Surrogate-model predictions

{"formula": "Fm-3m LaH2(111) on Im-3m Mo(111)", "xc": "estimated r²SCAN+rVV10", "work of interfacial separation [J/m²]": 2.35}